Estimated by a model fitted to DFT

compound & space group & system & theory & remark & result \\
\hline
bixbyite Y2O3 & - & Hf on Y's site next to Ta on Y's site & ML-estimated HSE06 & shallow levels aren't counted & 0/-1 level relative to the VBM 5.23 eV \\
litharge-type SnO & - & Mg-on-Sn substitution as a nearest neighbour of the F-on-O substitution & surrogate HSE06 & shallow levels aren't counted & position of the +1/-1 level above the VBM 0.21 eV \\
β-Ga2O3 & - & Ga_i interstitial paired with a nitrogen atom at an interstitial site & estimated HSE06 & shallow levels aren't counted & transition level above valence band (+4/+2) 1.05 eV \\
polar orthorhombic HfO2 & - & complex of Al on the Hf site and a Cu atom at an interstitial site & surrogate HSE06 & shallow levels aren't counted & location of ε(+2/+1) above the valence band edge 0.8 eV \\
B4 ZnO & - & aluminum in place of one zinc atom next to arsenic substituting for oxygen & ML-HSE06 & shallow levels aren't counted & +1/0 level, VBM-referenced 0.9 eV \\
θ-Al2O3 & - & Ca substituting for Al directly beside Si occupying one Al site & ML-estimated HSE06 & shallow levels aren't counted & transition level above valence band (+1/0) 0.48 eV \\
rutile (TiO2) & - & first-neighbour pair formed by a single C interstitial and Cl at a site normally held by O & ML-predicted HSE06 & shallow levels aren't counted & (+7/+5) level measured from the valence band maximum 0.22 eV \\
monoclinic ZrO2 & - & Ta on Zr's site next to Ti on Zr's site & estimated HSE06 & shallow levels aren't counted & ε(0/-1) − E_V 4.75 eV \\
zinc-blende InP & - & nearest-neighbour pair of Ge substituting for In and the F_i defect & estimated HSE06 & shallow levels aren't counted & ε(+2/0) − E_V 0.03 eV \\
h-BN & P63/mmc & La on B's site next to a vacancy of N & ML-estimated HSE06 & shallow levels aren't counted & transition level for +2/+1 relative to the VBM 0.35 eV \\
wurtzite GaN & - & nearest-neighbour pair of the Li interstitial and an extra N atom between lattice sites & ML-predicted HSE06 & shallow levels aren't counted & transition level for +2/+1 relative to the VBM 1.11 eV \\